Machine-learning estimates, not calculations

{"compound": "AlSb(110)/Bi2Sn2O7(110)", "method": "estimated r²SCAN+rVV10", "separation work [J/m2]": 0.84}
{"compound": "LaRh2(111)/ZrMo2(111)", "method": "estimated r²SCAN+rVV10", "separation work [J/m2]": 4.7}
{"compound": "hexagonal C(0001)/HfSe3(001)", "method": "estimated r²SCAN+rVV10", "remark": "this method failed a lab check: work of separation", "separation work [J/m2]": 0.26}
{"compound": "CoAl(110)/MoP(10-10)", "method": "estimated r²SCAN+rVV10", "separation work [J/m2]": 3.13}
{"compound": "NaBr(110)/SrBiO3(011)", "method": "estimated r²SCAN+rVV10", "separation work [J/m2]": 0.55}
{"compound": "Ru(0001)/ruthenium diboride-structured OsB2(210)", "method": "estimated r²SCAN+rVV10", "remark": "this method has passed no lab check, and failed one on pairs that react", "ideal work of separation (W_sep) [J/m2]": 4.26}
{"compound": "I4/mmm Pt2Si(112) on Pm-3m SrTl(111)", "method": "estimated r²SCAN+rVV10", "separation work [J/m2]": 2.24}
{"compound": "MgAu(110)/ZrW2(111)", "method": "estimated r²SCAN+rVV10", "separation work [J/m2]": 3.32}